## YNi4Ca (Pmma, #51)
ML-DFT-r2SCAN results
plasmonic quality factor −ε1/ε2 at 633 nm: 0.34

## MgRh2Sn4 (R-3m, #166)
ML-DFT-r2SCAN results
plasmonic quality factor −ε1/ε2 at 633 nm: 0.28

## Ni4Rh4Zn (I4/mmm, #139)
ML-DFT-r2SCAN results
plasmonic quality factor −ε1/ε2 at 633 nm: 0.59

## P3Al (Fm-3m, #225)
ML-DFT-r2SCAN results
plasmonic quality factor −ε1/ε2 at 633 nm: 0.04

## FeNb2 (Cmcm, #63)
ML-DFT-r2SCAN results
plasmonic quality factor −ε1/ε2 at 633 nm: 0.15

## Y13Al4Ga8Ag2 (P63/mmc, #194)
ML-DFT-r2SCAN results
plasmonic quality factor −ε1/ε2 at 633 nm: 0.10

## Ba4Zn3Ag2Ge8Au3 (P-4m2, #115)
ML-DFT-r2SCAN results
plasmonic quality factor −ε1/ε2 at 633 nm: 0.08

## Ca2Cu3Ag2Pd (Cmc21, #36)
ML-DFT-r2SCAN results
plasmonic quality factor −ε1/ε2 at 633 nm: 0.95

## TiZr5 (P6/mmm, #191)
ML-DFT-r2SCAN results
plasmonic quality factor −ε1/ε2 at 633 nm: 0.08

## Ti4NbIn3 (I4/mmm, #139)
ML-DFT-r2SCAN results
plasmonic quality factor −ε1/ε2 at 633 nm: 0.01

## SrSc19Ga6Ru3Au (I4mm)
ML-DFT-r2SCAN results
plasmonic quality factor −ε1/ε2 at 633 nm: 0.04

## CaMgAg4 (F-43m, #216)
ML-DFT-r2SCAN results
plasmonic quality factor −ε1/ε2 at 633 nm: 2.29

## Ti4W3Al (P4/mmm, #123)
ML-DFT-r2SCAN results
plasmonic quality factor −ε1/ε2 at 633 nm: 0.08

## Zr3Cu4Sn2 (P-62m, #189)
ML-DFT-r2SCAN results
plasmonic quality factor −ε1/ε2 at 633 nm: 0.00

## Sc6CoNi2 (Immm)
ML-DFT-r2SCAN results
plasmonic quality factor −ε1/ε2 at 633 nm: 0.06

## Y4Mg3Pd (P4/mmm)
ML-DFT-r2SCAN results
plasmonic quality factor −ε1/ε2 at 633 nm: 0.22

## Y9Mg2AlNi16Ge4 (Cm, #8)
ML-DFT-r2SCAN results
plasmonic quality factor −ε1/ε2 at 633 nm: 0.21

## ScAs3 (Pmmn, #59)
ML-DFT-r2SCAN results
plasmonic quality factor −ε1/ε2 at 633 nm: 0.02

## Ba8YIn12Rh3 (R-3m)
ML-DFT-r2SCAN results
plasmonic quality factor −ε1/ε2 at 633 nm: 0.19

## MnSn5 (Cmmm)
ML-DFT-r2SCAN results
plasmonic quality factor −ε1/ε2 at 633 nm: 0.86

## V4PdC2As (P-6m2, #187)
ML-DFT-r2SCAN results
plasmonic quality factor −ε1/ε2 at 633 nm: 0.13

## Sn8LaS2 (C2/m, #12)
ML-DFT-r2SCAN results
plasmonic quality factor −ε1/ε2 at 633 nm: 0.13

## Li2CuSn11IrO20 (R-3m, #166)
ML-DFT-r2SCAN results
plasmonic quality factor −ε1/ε2 at 633 nm: 0.00

## Sr2Ag5Ga4 (Fmmm, #69)
ML-DFT-r2SCAN results
plasmonic quality factor −ε1/ε2 at 633 nm: 0.61